All results below come from a machine-learned surrogate that estimates what the named method would give; none is a calculation or measurement. Some random noise has been added.

The table lists the estimated DFT-HSE06 pairing energy (isolated neutral defects minus neutral pair, positive if bound) for a pair of adjacent defects in ML WS$_{2}$ comprising a single Bi atom replacing S and a single Co adatom as 1.12 eV.
Estimated DFT-HSE06 puts the E_b for neutral defects (isolated defects minus complex) for a pair made of substitutional C on the O site and S in an interstitial position in ordered Hf0.5Zr0.5O2 (Pc, alloy with ordered site occupancy) at 2.4 eV.
Question: For a vacancy of Hf next to Al on Hf's site in HfZrO4 (Pc, an ordered alloy), what is the binding energy (positive if they attract) (between neutral defects) in estimated DFT-HSE06? Answer: 0.6 eV.
If estimated DFT-HSE06 is used for Zn at an interstitial site adjacent to substitutional Ni on the Al site in AlAs, the resulting E_bind (neutral defects, positive means attraction) is 1.4 eV.
[estimated DFT-HSE06] The complex binding energy (isolated defects minus complex) for neutral pair from neutral constituents for a Cl–La defect pair (Cl_P–La_Ga) in GaP (gallium phosphide) is 1.21 eV.
Based on estimated DFT-HSE06, the Eb (energy cost of separating the pair) for neutral defects for F on As's site next to Sc on Ga's site in CuAu-I ordered InGaAs2 (P-4m2, an ordered alloy) is estimated at 1.5 eV.
As for a complex of the Zn interstitial and the Cr interstitial in h-BN, the binding energy (positive if they attract) (between neutral defects) with estimated DFT-HSE06 comes out at 2.5 eV.
Q: What is the estimated DFT-HSE06 E_b for neutral defects (positive means attraction) for a Hf_{W}-Bi_{Se} pair in 2H-WSe2? A: 0.6 eV.
For the (Co_i + Si_N) complex in wurtzite gallium(III) nitride, the estimated DFT-HSE06 association energy for neutral pair from neutral constituents (positive means attraction) is about 4.2 eV.
Within the estimated DFT-HSE06 approximation, the association energy for neutral defects (positive = bound) for a pair made of Y incorporated on the Zn sublattice and an interstitial Ni atom (Y$_{Zn}$–Ni$_{i}$) in zinc-blende ZnS (F$\bar{4}$3m, no. 216) takes the value 0.7 eV.
The predicted complex binding energy (energy released on pairing) for neutral defects for substitutional Ga on the W site paired with substitutional H on the S site in 2H-tungsten(IV) sulfide, using estimated DFT-HSE06, is 1.2 eV.
The estimated DFT-HSE06 prediction for the binding energy (positive if they attract) (between neutral defects) of Fe on Sc's site next to Y on Sc's site in cubic Sc2O3 (Ia-3) is about 0.3 eV.
Based on estimated DFT-HSE06, the complex binding energy (neutral pair from neutral constituents, positive if bound) for a nearest-neighbor Ta(i)–Mn(i) pair in h-BN is estimated at 1.36 eV.
According to estimated DFT-HSE06, the pairing energy for neutral defects (positive means attraction) for F_{N}-O_{i} in h-BN (P63/mmc) equals about 8.8 eV.
What does estimated DFT-HSE06 give for the binding energy Eb (energy released on pairing) for neutral pair from neutral constituents of a defect pair of the Co interstitial and the N self-interstitial (Co_{i}–N_{i}) in wurtzite gallium mononitride? 3.6 eV.
Estimated DFT-HSE06 predicts the binding energy (positive if they attract) (between neutral defects) for the aluminum–bromine complex (Al_{i}–Br_{Se}) in zincblende ZnSe (F-43m, #216) to be about 0.41 eV.
